According to ML-r²SCAN, orthorhombic Ba<sub>6</sub>La<sub>3</sub>Ga<sub>3</sub>Cu<sub>8</sub>Ir (Immm) has an elastic constant (C12) of 26 GPa.
At the ML-r2SCAN+U level, Mn1 Ni3 O7 W1 (I4mm) shows an elastic constant (C12) of 99 GPa.